{"compound": "TlBi3O4Br2", "space_group": "Amm2", "method": "ML-DD-RSH-CAM", "predicted bandgap energy [eV]": 2.71}
{"compound": "IrP2Cl4", "space_group": "R-3", "method": "ML-HSE06", "predicted bandgap energy [eV]": 2.71}
{"compound": "Rb3V3W13Te32", "space_group": "R-3", "method": "ML-DD-r2SCANH with spin-orbit coupling", "predicted bandgap energy [eV]": 0.86}
{"compound": "triclinic C13H11ClO3S", "space_group": "P-1", "method": "ML-GW (G0W0 from HSE06)", "predicted bandgap energy [eV]": 5.85}
{"compound": "Y2CuAu3", "space_group": "Cm", "method": "ML-HSE06", "predicted bandgap energy [eV]": 0.00}
{"compound": "tetragonal LiGa3P2Se2", "space_group": "P-4m2", "method": "ML-HSE06+D3", "predicted bandgap energy [eV]": 2.30}
{"compound": "tetragonal HoAgS2", "space_group": "P4_12_12", "method": "ML-G0W0 with spin-orbit coupling", "remark": "4f levels left out", "predicted bandgap energy [eV]": 2.84}
{"compound": "KFeOsO6", "space_group": "P312", "method": "ML-HSE06", "predicted bandgap energy [eV]": 1.68}
{"compound": "RbHf2(AsO4)3", "space_group": "P21/m", "method": "ML-DD-r2SCANH with spin-orbit coupling", "predicted bandgap energy [eV]": 8.25}
{"compound": "triclinic Na12MgNb14O42", "space_group": "P1", "method": "ML-DD-r2SCANH with spin-orbit coupling", "predicted bandgap energy [eV]": 4.78}
{"compound": "monoclinic PrY3Bi8Ta4O28", "space_group": "P2/m", "method": "ML-HSE06", "remark": "4f levels left out", "predicted bandgap energy [eV]": 3.23}
{"compound": "Ba3(US2)2(As2S7)(AsS4)2", "space_group": "C2/c", "method": "ML-HSE06", "predicted bandgap energy [eV]": 2.27}
{"compound": "triclinic AlIn7Ga4Bi4Se24", "space_group": "P-1", "method": "ML-HSE06", "predicted bandgap energy [eV]": 1.95}
{"compound": "monoclinic K5TiAs3", "space_group": "P2_1/c", "method": "ML-HSE06", "predicted bandgap energy [eV]": 1.56}
{"compound": "trigonal K2ScTiTl4Cl12", "space_group": "P-3m1", "method": "ML-HSE06", "predicted bandgap energy [eV]": 2.75}
{"compound": "cubic Fr2RbInCl6", "space_group": "Fm-3m", "method": "ML-HSEsol", "predicted bandgap energy [eV]": 5.14}
{"compound": "orthorhombic Sr2BN2F", "space_group": "Pnma", "method": "ML-HSE06", "predicted bandgap energy [eV]": 3.81}
{"compound": "rhombohedral Ag2PbRuBr8", "space_group": "R3m", "method": "ML-HSE06", "predicted bandgap energy [eV]": 1.07}
{"compound": "triclinic HgCd7Zn8Se8Te8", "space_group": "P1", "method": "ML-G0W0 with spin-orbit coupling", "predicted bandgap energy [eV]": 1.53}
{"compound": "tetragonal Hf2TiPt4Te4", "space_group": "I-42m", "method": "ML-HSE06", "predicted bandgap energy [eV]": 1.11}
{"compound": "Tb2Al3VCuIr", "space_group": "Pnma", "method": "ML-HSE06", "remark": "4f levels left out", "predicted bandgap energy [eV]": 0.00}
{"compound": "orthorhombic ZrPdSi", "space_group": "Pnma", "method": "ML-HSE06", "predicted bandgap energy [eV]": 0.00}
{"compound": "tetragonal Cs7GeP7S15", "space_group": "P4_2/nnm", "method": "an ML model of an optimally tuned hybrid with spin-orbit coupling", "predicted bandgap energy [eV]": 3.83}
{"compound": "Ba2AuAs", "space_group": "R-3m", "method": "ML-HSE06", "predicted bandgap energy [eV]": 1.17}